About these data: all values are estimated by a machine-learned model of the named method and are neither calculated nor measured. Some random noise has been added.

Question: For an extra B atom between lattice sites held at a vacancy decorated with three S on adjacent substitutional sites in α-Ge, what is the attachment energy (one extra neutral interstitial joining a neutral cluster, positive if bound) in ML-hybrid DFT (HSE06)? Answer: 1.82 eV.
The table lists the ML-DFT (r2SCAN) segregation energy per dopant atom for B substituting for Ge at the interface between VGe₂ and Ge(110) (remark: an idealized interface) as -0.4 eV.
The short answer is that the ML-DFT (r2SCAN) work of separation (relaxed separated slabs minus the joined interface, per unit area, with the impurity on its preferred side) for the Al(111)/tetragonal zirconia-type HfO₂(101) stack with Ti at 6.7 atoms per nm² between the layers (remark: not checked against measurements) is 1.88 J/m2.
ML-DFT (r2SCAN) | the W(110)/Sr-terminated SrVO₃(001) interface after the addition of 6.9 B atoms per square nanometre (remark: not checked against measurements) | relaxed work of separation (cost per unit area of detaching the film, with the impurity on the more favourable face) | 1.78 J/m2
The ML-hybrid DFT (HSE06) functional places the neutral binding energy (referenced to the two isolated neutral defects, positive if pairing is favoured) for the nearest-neighbour pair of Ag occupying one Mo site and the F adatom in MoSe₂ monolayer at about 1.1 eV.
ML-hybrid DFT (HSE06) predicts the capture energy (drop in energy on adding one neutral interstitial to the neutral cluster) for the complex formed when a single Pt interstitial joins a dopant-vacancy complex of composition P3V in diamond-cubic Ge (Fd-3m) to be 4.23 eV.
The ML-DFT (r2SCAN) segregation energy per dopant atom for the PtSi (MnP type)/Ge(111) heterointerface hosting one Hf atom in an interstitial position (remark: an idealized interface) is -3.6 eV.
Turning to the complex formed by a missing oxygen atom and molybdenum at an interstitial site in hafnon (HfSiO$_4$), the ML-hybrid DFT (HSE06) binding energy of the complex (neutral pair from neutral constituents, positive if bound) amounts to 3.27 eV.
Question: For interstitial nitrogen neighboring hafnium in an interstitial position (N_{i}–Hf_{i}) in GaN (gallium mononitride), what is the binding energy (> 0 is attractive) for neutral defects in ML-hybrid DFT (HSE06)? Answer: about 3.3 eV.
[ML-DFT (r2SCAN)] The segregation energy (final minus initial energy as the dopant leaves the semiconductor interior for the best interface site) for the a-Hf₀.₆Mg₀.₄O₁.₆/Si(100) heterointerface hosting one Ge atom in place of a host Si atom (remark: an idealized interface; a learned potential made the glass) is 0.0 eV.
With the ML-hybrid DFT (HSE06) functional, the pairing energy for neutral defects (isolated defects minus complex) for a pair made of a H-on-O substitution and the Mn interstitial in alpha-aluminium oxide works out to about 3.0 eV.
In ML-r2SCAN+rVV10, the separation energy per unit area (after relaxation, impurity kept on the side that minimizes the energy) associated with the W(110)-on-HfC(001) interface carrying Ti at 8.2 atoms per nm² (remark: this method has passed no lab check, and failed one on pairs that react) is 3.3 J/m2.
